Surrogate-model predictions

| Compound | Functional | Remark | Result |
|---|---|---|---|
| PdCoO₂(0001)/lead fluoride (111) | estimated r2SCAN+rVV10 | this method failed a lab check: work of separation | ideal work of separation (W_sep) 1.3 J m-2 |
| platinum diphosphide (110)/silver chloride (110) | estimated r2SCAN+rVV10 | - | ideal work of separation (W_sep) 1.3 J m-2 |
| TiTc(111)/calcium titanate (010) | estimated r2SCAN+rVV10 | this method failed a lab check: work of separation | ideal work of separation (W_sep) 2.8 J m-2 |
| Ir₃Si₄(100)/ScPt₃(100) | estimated r2SCAN+rVV10 | - | ideal work of separation (W_sep) 4.4 J m-2 |
| scandium monosilicide (010)/osmium(101̄0) | estimated r2SCAN+rVV10 | - | ideal work of separation (W_sep) 3.8 J m-2 |
| P4/mmm NbIr(101) on Cmcm CrB(010) | estimated r2SCAN+rVV10 | - | ideal work of separation (W_sep) 5.2 J m-2 |
| I41/amd WB(001) on Immm K2PtS2(001) | estimated r2SCAN+rVV10 | this method failed a lab check: work of separation | ideal work of separation (W_sep) 0.5 J m-2 |
| V₃Sb(111)/ruthenium(101̄0) | estimated r2SCAN+rVV10 | - | ideal work of separation (W_sep) 5.2 J m-2 |
| Ir(001) on Mo-ended Mo3Si(001) (A15 structure) | estimated r2SCAN+rVV10 | this method has passed no lab check, and failed one on pairs that react | separation work 5.5 J m-2 |
| Ta₆S(001)/dinickel germanide (100) | estimated r2SCAN+rVV10 | - | ideal work of separation (W_sep) 4.5 J m-2 |
| Cmcm LaRh(001) on I41/amd Sn(101) | estimated r2SCAN+rVV10 | - | ideal work of separation (W_sep) 2.2 J m-2 |
| vanadium diboride (101̄2)/Ag₂SiS₃(001) | estimated r2SCAN+rVV10 | this method failed a lab check: work of separation | ideal work of separation (W_sep) 2 J m-2 |